Output of a DFT surrogate for possibly hypothetical materials

ML-r²SCAN gives intermetallic W<sub>2</sub>CuSn [F-43m, no. 216] a compression modulus of 204 GPa.

ML-r²SCAN predicts that BaGa2O4 [P21/c] has a compression modulus of 76 GPa.

ML-r²SCAN gives Al7FeWAu13 [P3m1] a compression modulus of 139 GPa.

ML-r²SCAN gives intermetallic BaMg<sub>2</sub> [Cmce, no. 64] a compression modulus of 20.9 GPa.

ML-r2SCAN+rVV10 predicts that ZnCu6SnSbPd [P-4m2] has a compression modulus of 132 GPa.

ML-r²SCAN gives Ca<sub>4</sub>HfSc<sub>2</sub>Ag<sub>2</sub>Rh<sub>2</sub>N<sub>3</sub> [P3m1, no. 156] a compression modulus of 90 GPa.

ML-r²SCAN gives the strontium zinc oxide Sr<sub>2</sub>ZnO<sub>3</sub> [C2/m, no. 12] a compression modulus of 87 GPa.

ML-r²SCAN gives AlAs19Si12 [I-43m] a compression modulus of 63 GPa.

ML-r²SCAN gives intermetallic Fe<sub>2</sub>HfAl [Fm-3m, no. 225] a compression modulus of 125 GPa.

ML-r²SCAN predicts that intermetallic CaLaRh<sub>4</sub> [F-43m, no. 216] has a compression modulus of 140 GPa.

ML-r2SCAN+rVV10 predicts that Tm<sub>18</sub>Fe<sub>2</sub>Sb<sub>6</sub>Ir [P-62m, no. 189] has a compression modulus of 72 GPa.

ML-r2SCAN+rVV10 gives RaSrLuBiO<sub>6</sub> [Pc, no. 7] a compression modulus of 135 GPa.

ML-r²SCAN gives SmMn2Ag3Ge4 [Cmmm] a compression modulus of 86 GPa.

ML-r²SCAN gives Ti<sub>2</sub>CrRu<sub>3</sub>Rh<sub>2</sub>B<sub>2</sub> [Pbam, no. 55] a compression modulus of 256 GPa.

ML-r²SCAN gives intermetallic Ba<sub>3</sub>AuAlSn<sub>2</sub> [Imm2, no. 44] a compression modulus of 32.7 GPa.

ML-r2SCAN+rVV10 predicts that the lanthanum aluminum telluride La<sub>4</sub>AlTe<sub>3</sub> [P2/c, no. 13] has a compression modulus of 54 GPa.

ML-r2SCAN+U predicts that the barium tin vanadium fluoride BaSn<sub>2</sub>VF<sub>8</sub> [P-1, no. 2] has a compression modulus of 32.0 GPa.

ML-r²SCAN gives the calcium gallium tantalum oxide Ca<sub>2</sub>GaTaO<sub>6</sub> [C2/m, no. 12] a compression modulus of 186 GPa.

ML-r2SCAN+U predicts that the manganese aluminum niobium selenide MnAlNbSe<sub>5</sub> [P-1, no. 2] has a compression modulus of 30.5 GPa.

ML-r2SCAN+rVV10 gives TiC (titanium carbide) [Fm-3m, no. 225] a compression modulus of 268 GPa.

ML-r²SCAN gives intermetallic Dy<sub>3</sub>Mg<sub>8</sub>AlCr<sub>4</sub> [I-4m2, no. 119] a compression modulus of 51.4 GPa.

ML-r²SCAN gives the aluminum chromium oxide Al<sub>2</sub>CrO<sub>4</sub> [Imma, no. 74] a compression modulus of 208 GPa.

ML-r²SCAN predicts that P<sub>3</sub>Al<sub>2</sub>O [P4<sub>1</sub>32, no. 213] has a compression modulus of 100 GPa.

ML-r²SCAN predicts that the calcium indium selenide CaInSe [Amm2, no. 38] has a compression modulus of 42.5 GPa.

ML-r2SCAN+U gives the vanadium iron oxide V<sub>3</sub>Fe<sub>8</sub>O<sub>16</sub> [Ama2, no. 40] a compression modulus of 183 GPa.

ML-r2SCAN+rVV10 gives MnSbSe3 [Pnma] a compression modulus of 35.4 GPa.

ML-r2SCAN+rVV10 gives Al5AgPo2Se5 [Pmm2] a compression modulus of 34.9 GPa.

ML-r2SCAN+rVV10 predicts that the yttrium platinum selenide Y<sub>2</sub>Pt<sub>3</sub>Se<sub>8</sub> [C2/c, no. 15] has a compression modulus of 56 GPa.

ML-r²SCAN gives KMo<sub>4</sub>Se<sub>2</sub>Te<sub>6</sub> [P-1, no. 2] a compression modulus of 27.8 GPa.

ML-r²SCAN gives Er<sub>2</sub>CoGe<sub>4</sub>O<sub>12</sub> [P-1, no. 2] a compression modulus of 115 GPa.

ML-r²SCAN gives YAl3CN2 [R32] a compression modulus of 170 GPa.

ML-r²SCAN predicts that intermetallic PdCu<sub>4</sub>Zn [C2/m, no. 12] has a compression modulus of 159 GPa.